| Crystal | Method | Remark | Dens. [g/cm³] |
|---|---|---|---|
| amorphous Sn3Te91Se6 | ML-r2SCAN+rVV10 | a learned potential made the glass | 5.75 |